Estimates from a network trained on simulations for materials that may not exist.

ML-r2SCAN run on Ca3Mg2As2S2 in #160 finished: predicted band gap = 1.71 eV
ML-r2SCAN+rVV10 run on Fr2RbAcCl6 in Fm-3m finished: predicted band gap = 5.48 eV
ML-r2SCAN run on Hf3CuAl3Si2 in #51 finished: predicted band gap = 0.00 eV
ML-r2SCAN run on Pr2Zn4RuRh in P3m1 (remark: 4f levels left out) finished: predicted band gap = 0.00 eV
ML-r2SCAN run on Hg3Cd3Ga in #107 finished: predicted band gap = 0.00 eV
ML-r2SCAN run on BaRhRuO6 in #149 finished: predicted band gap = 0.13 eV
ML-r2SCAN run on Zr2RhIr in Cmcm finished: predicted band gap = 0.00 eV
ML-r2SCAN run on Hf3Sc3Ti2Ge3B in P-6m2 finished: predicted band gap = 0.00 eV
ML-r2SCAN run on CaY2GaO in P4/mmm finished: predicted band gap = 0.00 eV
ML-r2SCAN+U run on FeSmGd2Cu2TiO10 in #4 (remark: 4f levels left out) finished: predicted band gap = 1.52 eV
ML-r2SCAN+rVV10 run on Ba2GaSiP in P21/m finished: predicted band gap = 0.04 eV
ML-r2SCAN+rVV10 run on Zn3O2Te in #4 finished: predicted band gap = 0.89 eV